Task: estimate the ML-r2SCAN on a learned potential's paths result for migration of the Cu vacancy in Sc$_5$CuTe$_4$ in Pmm2 (path: the easiest).
Answer: activation barrier for hopping 1.72 eV

Q: What does ML-r2SCAN on a learned potential's paths give for Si migration by the vacancy mechanism in Th2CoSi2C in I41/amd (path: the easiest)?
A: The activation barrier for hopping is 1.90 eV.

Q: What does ML-r2SCAN on a learned potential's paths give for Cs migration by the vacancy mechanism in Cs2Bi2(SeO3)3F2 in Cm (charge: 1, path: the easiest)?
A: The activation barrier for hopping is 0.76 eV.

Q: What does ML-r2SCAN on a learned potential's paths give for migration of the O vacancy in Ca$_3$SrHf$_4$O$_{12}$ in I4mm (ion charge: -2, path: the easiest)?
A: The activation barrier for hopping is 0.61 eV.